Estimates for ideal, clean interfaces

ML-r2SCAN+rVV10 gives NbP (001) (I41md) grown on InSb (110) (F-43m) (remark: this method failed a lab check: work of separation) an ideal work of separation (W_sep) of 2.4 J/m^2.
ML-r2SCAN+rVV10 gives R32 Ni3S2(10-11) on F-43m BeS(110) (remark: this method failed a lab check: work of separation) an ideal work of separation (W_sep) of 0.4 J/m^2.
ML-r2SCAN+rVV10 gives K3Sb (0001) (P63/mmc) grown on SmSI (0001) (R-3m) an ideal work of separation (W_sep) of 0.41 J/m^2.
ML-r2SCAN+rVV10 gives Ti(0001) on OsO2(110) (rutile structure) (remark: this method has passed no lab check, and failed one on pairs that react) a separation work of 6.44 J/m^2.